Estimated by a model fitted to DFT

| compound | functional | remark | work of separation W<sub>sep</sub> [J/m2] |
|---|---|---|---|
| Ti<sub>3</sub>Al(10-10) deposited on TiSi<sub>2</sub>(001) [Fddd] | ML-predicted r2SCAN+rVV10 | - | 4 |
| BaS(100) deposited on Te<sub>2</sub>SO<sub>7</sub>(010) | ML-predicted r2SCAN+rVV10 | - | 0.2 |
| PdTe<sub>2</sub>(0001) deposited on YIr<sub>2</sub>(111) | ML-predicted r2SCAN+rVV10 | - | 2.4 |
| Al(111) deposited on LiZnN(110) | ML-predicted r2SCAN+rVV10 | this method failed a lab check: work of separation | 1.7 |
| film of Al(001) on fluorite-type NiSi<sub>2</sub>(111) | ML-predicted r2SCAN+rVV10 | this method has passed no lab check, and failed one on pairs that react | 1.9 |
| hexagonal C(0001) deposited on CrSi<sub>2</sub>(10-10) | ML-predicted r2SCAN+rVV10 | this method failed a lab check: work of separation | 1 |
| Ca<sub>2</sub>SiO<sub>4</sub>(010) deposited on Fe<sub>2</sub>O<sub>3</sub>(01-12) | ML-predicted r2SCAN+rVV10 | - | 1.4 |
| Pt<sub>2</sub>Si(100) deposited on ZnFe<sub>2</sub>O<sub>4</sub>(100) | ML-predicted r2SCAN+rVV10 | this method failed a lab check: work of separation | 1.9 |
| I4/mcm Mo5Si3(100) on Fm-3m TmN(100) | ML-predicted r2SCAN+rVV10 | this method failed a lab check: work of separation | 2.9 |
| Cu(100) deposited on PbI<sub>2</sub>(0001) | ML-predicted r2SCAN+rVV10 | this method failed a lab check: work of separation | 0.4 |
| LaMg(110) deposited on CaTiO<sub>3</sub>(001) | ML-predicted r2SCAN+rVV10 | this method failed a lab check: work of separation | 2.2 |
| TaS<sub>2</sub>(0001) deposited on PdGa(111) | ML-predicted r2SCAN+rVV10 | - | 1.4 |
| PrCd(100) deposited on Zr<sub>5</sub>Si<sub>3</sub>(10-10) | ML-predicted r2SCAN+rVV10 | - | 2.6 |
| Pt<sub>3</sub>Te<sub>4</sub>(0001) deposited on CuInO<sub>2</sub>(01-12) | ML-predicted r2SCAN+rVV10 | this method failed a lab check: work of separation | 0.6 |
| Ir(001) on ZnF2(100) (rutile structure) | ML-predicted r2SCAN+rVV10 | this method has passed no lab check, and failed one on pairs that react | 0.9 |
| R-3m RbHoS2(0001) on P42/ncm AuBr(001) | ML-predicted r2SCAN+rVV10 | - | 0.3 |